# Output of a DFT surrogate for materials that may not exist

YbCo3 [R-3m] by ML-DFT (r2SCAN) (remark: probably metallic, and in good metals electrons carry most of the heat) → minimum lattice thermal conductivity 0.758 W/(m K)